Q: What does ML-r²SCAN+rVV10 with HSE06 band edges give for a lead (001) coating on silicon nitride (10−10) (α-silicon nitride type)?
A: The Schottky barrier Φ_n is 4.04 eV.